Surrogate-model predictions

Crystal, Functional, Remark, Work of separation [J m⁻²]
interface between Pt(111) and VSi2(0001) (C40 type), surrogate r²SCAN+rVV10, "this method has passed no lab check, and failed one on pairs that react", 4.76
tetragonal Pd4S(100) on top of tetragonal InGaP2(100) [zincblende (110)], surrogate r²SCAN+rVV10, this method failed a lab check: work of separation, 2.45
interface between Sn(100) and ZrO2(101) (tetragonal zirconia structure), surrogate r²SCAN+rVV10, this method failed a lab check: a work of adhesion's change between two substrates, 0.49
α-Al(110) on top of orthorhombic NiFe2O4(100) [spinel (110)], surrogate r²SCAN+rVV10, this method failed a lab check: work of separation, 2.42
Pm-3m SmRh(110) on P-3m1 La2O3(01-11), surrogate r²SCAN+rVV10, this method failed a lab check: work of separation, 1.43
cubic C(100) on top of trigonal MgBe2N2(0001), surrogate r²SCAN+rVV10, -, 2.96
bcc Mo(100) on top of tetragonal Cu2CdSiTe4(001), surrogate r²SCAN+rVV10, this method failed a lab check: work of separation, 2.55
trigonal ZrSe2(0001) on top of cubic Rb2Te(111), surrogate r²SCAN+rVV10, -, 0.26
hexagonal Nb2GaC(0001) on top of orthorhombic Ti6Ge5(010), surrogate r²SCAN+rVV10, -, 4.23
orthorhombic perovskite SrRuO3(010) on top of cubic TaIr3(100), surrogate r²SCAN+rVV10, -, 4.85
hexagonal MoN(10-10) on top of orthorhombic PtSi(100), surrogate r²SCAN+rVV10, -, 2.83
cubic Li2Te(111) on top of rhombohedral MgAl2Se4(0001), surrogate r²SCAN+rVV10, -, 0.22